Values estimated by a neural network for real and hypothetical materials (not simulated directly).

compound & space group & case & method & remark & ionization potential [eV] \\
\hline
Ca$_{2}$ZrVO$_{6}$(001) & P2$_{1}$/c & from the bulk band edges & ML-r2SCAN+U & - & 3.5 \\
CaC$_{2}$(001) & I4/mmm & from the bulk band edges & ML-hybrid DFT (HSE06) & - & 6.9 \\
Sm3SnAuS7 & P63 & (10-10) surface, from the bulk band edges & ML-DFT (r2SCAN) & 4f levels left out & 5.9 \\
ZnGeSb2 & I-42d & (110) surface, from the bulk band edges & ML-hybrid DFT (HSE06) & - & 4.7 \\
CaGeO3 & Pnma & (001) surface, from the bulk band edges & ML-DFT (r2SCAN) & - & 7.0 \\
TbCrTeO$_{6}$(2-1-14) & P-31c & from the bulk band edges & ML-hybrid DFT (HSE06) & 4f levels left out & 7.4 \\
Ba$_{2}$(PO$_{4}$)I(100) & Pbcm & from the bulk band edges & ML-hybrid DFT (HSE06) & - & 6.7 \\
Ca$_{2}$HfThN$_{4}$(10-1) & P2/m & from the bulk band edges & ML-DFT (r2SCAN) & - & 3.0 \\
MgSe$_{2}$O$_{5}$(100) & Pbcn & from the bulk band edges & ML-DFT (r2SCAN) & - & 6.7 \\
RbBi$_{2}$Br$_{7}$(10-1) & P-1 & from the bulk band edges & ML-r2SCAN+rVV10 & - & 6.9 \\
WN$_{2}$(10-10) & P6$_{3}$/mmc & from the bulk band edges & ML-hybrid DFT (HSE06) & - & 4.9 \\
AgTe$_{3}$O$_{6}$F(10-11) & R-3 & from the bulk band edges & ML-hybrid DFT (HSE06) & - & 6.7 \\